ML estimates for materials that may not exist:

Ga4Si3O12 (space group C2/m) (temperature: 300) was studied in ML-r²SCAN, where its direction-averaged phonon thermal conductivity of the isotopically pure crystal at 300 K from the Boltzmann transport equation with r2SCAN equals 15.2 W m-1 K-1.
Within ML-r2SCAN+U, MoAmLuRb5Se4O4 (space group P1, triclinic) (at T = 300 K) is found to have a κL (isotopically pure) of 0.73 W m-1 K-1.
CaTiO3 (space group P-1) (at 300 K) was studied in ML-r²SCAN, where its κL (isotopically pure) equals 4.5 W m-1 K-1.
Within ML-r²SCAN, MgB12H12 (space group C2/c, monoclinic) (at T = 300 K) is found to have a κL (isotopically pure) of 1.51 W m-1 K-1.
TiGaLaBa3O8 (space group Pc, monoclinic) (temperature: 300) was studied in ML-r²SCAN, where its direction-averaged phonon thermal conductivity of the isotopically pure crystal at 300 K from the Boltzmann transport equation with r2SCAN equals 1.19 W m-1 K-1.
Within ML-r2SCAN+rVV10, InS (space group C2/m, monoclinic) (at T = 300 K) is found to have a κL (isotopically pure) of 5.4 W m-1 K-1.
Sn3Te2H3Se (space group P2_1/c, monoclinic) (at T = 300 K) was studied in ML-r2SCAN+rVV10, where its κL (isotopically pure) equals 0.83 W m-1 K-1.
Within ML-r2SCAN+U, SrCaCrSbO6 (space group Fm-3m) (at 300 K) is found to have a κL (isotopically pure) of 4.9 W m-1 K-1.
NiMgAgF6 (space group C2/c, monoclinic) (at T = 300 K) was studied in ML-r2SCAN+U, where its κL (isotopically pure) equals 3.7 W m-1 K-1.
WInCsO4BrF (space group Cmce, orthorhombic) was studied in ML-r²SCAN, where its direction-averaged phonon thermal conductivity of the isotopically pure crystal at 300 K from the Boltzmann transport equation with r2SCAN equals 0.74 W m-1 K-1.
Within ML-r2SCAN+rVV10, PtK2S2 (space group Pnma, orthorhombic) is found to have a direction-averaged phonon thermal conductivity of the isotopically pure crystal at 300 K from the Boltzmann transport equation with r2SCAN of 2.75 W m-1 K-1.
Ag4ZnMgGe2Te2S6 (space group C2/m, monoclinic) was studied in ML-r²SCAN, where its direction-averaged phonon thermal conductivity of the isotopically pure crystal at 300 K from the Boltzmann transport equation with r2SCAN equals 0.52 W m-1 K-1.
Within ML-r2SCAN+U, HfFe4Ni2SnO12 (space group C2/m) (at 300 K) is found to have a κL (isotopically pure) of 10.6 W m-1 K-1.
Within ML-r2SCAN+U, Sm2AlCrO6 (space group R3) (at 300 K) is found to have a κL (isotopically pure) of 5.5 W m-1 K-1.
Mn9Co4O26 (space group P3c1, trigonal) was studied in ML-r²SCAN, where its direction-averaged phonon thermal conductivity of the isotopically pure crystal at 300 K from the Boltzmann transport equation with r2SCAN equals 38 W m-1 K-1.
Within ML-r²SCAN, ReThKN4 (space group P2_1/m, monoclinic) (at T = 300 K) is found to have a κL (isotopically pure) of 2.43 W m-1 K-1.
Within ML-r²SCAN, Mg2Na2GeTe4Se (space group P1, triclinic) (temperature: 300) is found to have a direction-averaged phonon thermal conductivity of the isotopically pure crystal at 300 K from the Boltzmann transport equation with r2SCAN of 0.64 W m-1 K-1.
Pb2RuO4 (space group P42/mbc) (at 300 K) was studied in ML-r2SCAN+U, where its κL (isotopically pure) equals 2.35 W m-1 K-1.
Zr2MgBaO6 (space group R-3, rhombohedral) (at T = 300 K) was studied in ML-r²SCAN, where its κL (isotopically pure) equals 3.6 W m-1 K-1.
Within ML-r²SCAN, Zr4Ni3BaO12 (space group Pm, monoclinic) is found to have a direction-averaged phonon thermal conductivity of the isotopically pure crystal at 300 K from the Boltzmann transport equation with r2SCAN of 3.9 W m-1 K-1.
Hg10Ag3Ga5Li2Te20 (space group R3, rhombohedral) was studied in ML-r²SCAN, where its direction-averaged phonon thermal conductivity of the isotopically pure crystal at 300 K from the Boltzmann transport equation with r2SCAN equals 0.40 W m-1 K-1.
RuCoLaO6 (space group P312, trigonal) (at T = 300 K) was studied in ML-r2SCAN+U, where its κL (isotopically pure) equals 4.7 W m-1 K-1.
Within ML-r2SCAN+U, V3YSr8O16 (space group F-43m, cubic) (at T = 300 K) is found to have a κL (isotopically pure) of 1.74 W m-1 K-1.
Mg10Si3Ge2O20 (space group C2/m, monoclinic) was studied in ML-r²SCAN, where its direction-averaged phonon thermal conductivity of the isotopically pure crystal at 300 K from the Boltzmann transport equation with r2SCAN equals 11.2 W m-1 K-1.
CdCsTe3 (space group C2/c, monoclinic) was studied in ML-r2SCAN+rVV10, where its direction-averaged phonon thermal conductivity of the isotopically pure crystal at 300 K from the Boltzmann transport equation with r2SCAN equals 0.33 W m-1 K-1.
Within ML-r2SCAN+rVV10, Cu2ZnLuCsTe4 (space group C2/c, monoclinic) (at T = 300 K) is found to have a κL (isotopically pure) of 0.84 W m-1 K-1.
SrRhP2O8 (space group C2/m, monoclinic) (at T = 300 K) was studied in ML-r²SCAN, where its κL (isotopically pure) equals 2.65 W m-1 K-1.
BaTeF4 (space group I-42d, tetragonal) was studied in ML-r²SCAN, where its direction-averaged phonon thermal conductivity of the isotopically pure crystal at 300 K from the Boltzmann transport equation with r2SCAN equals 0.95 W m-1 K-1.
Within ML-r2SCAN+U, SrCu3Fe2Sb2O12 (space group Pn-3) (at 300 K) is found to have a κL (isotopically pure) of 9.9 W m-1 K-1.
KInTe2 (space group R-3m) (at 300 K) was studied in ML-r2SCAN+rVV10, where its κL (isotopically pure) equals 1.40 W m-1 K-1.
Ba3Hg3Pd4O14 (space group I4/mmm) (at 300 K) was studied in ML-r²SCAN, where its κL (isotopically pure) equals 2.75 W m-1 K-1.
Within ML-r²SCAN, Rb4TlPb2BiO6 (space group P21) (temperature: 300) is found to have a direction-averaged phonon thermal conductivity of the isotopically pure crystal at 300 K from the Boltzmann transport equation with r2SCAN of 0.66 W m-1 K-1.